Values estimated by a neural network for real and hypothetical materials

stannite-type Cu2S4SnZn, neutral Zn vacancy, Zn-rich
functional: ML-r2SCAN
formation enthalpy: 2.14 eV

monoclinic As7BiO19 (#7), temperature: 300
functional: ML-r2SCAN
average lattice thermal conductivity κ_L at 300 K without isotope scattering (Boltzmann transport equation, r2SCAN): 2.35 W m-1 K-1

Yb3Si5/c-BN(001) Schottky contact
functional: ML-r2SCAN
interface energy: 3.73 J/m2

monolayer SnSe2 on a Td-WTe2 electrode
functional: ML-r2SCAN+rVV10
work of adhesion W_adh for rigid separation: 0.25 J/m2

LuYO2S (P3m1)
functional: ML-r2SCAN
remark: without LO-TO splitting
highest Γ-point phonon frequency: 498 1/cm

Ca3Ni4As4 (Immm), (011) surface
functional: ML-PBEsol
surface energy σ: 0.98 J/m2

orthorhombic LaMg2Pd8Sn (#47)
functional: ML-r2SCAN
plasma frequency ω_p: 3.75 eV

tetragonal In2La3PdY14 (#99)
functional: ML-r2SCAN
plasma frequency ω_p: 1.69 eV